Q: What does ML-r²SCAN give for (ZrO2)0.619(Bi2O3)0.19(MgO)0.19 glass (remark: a learned potential made the glass)?
A: The static dielectric constant is 23.7.

Q: What does ML-r²SCAN give for (TiO2)0.788(Nb2O5)0.188(Ga2O3)0.024 glass (remark: a learned potential made the glass)?
A: The static dielectric constant is 28.3.

Q: What does ML-r²SCAN give for amorphous Si73Zr19Hf8 oxide (remark: a learned potential made the glass)?
A: The static dielectric constant is 6.23.

Q: What does ML-r²SCAN give for amorphous Zr46C41Y13 oxynitride with 47% N (remark: a learned potential made the glass)?
A: The static dielectric constant is 21.0.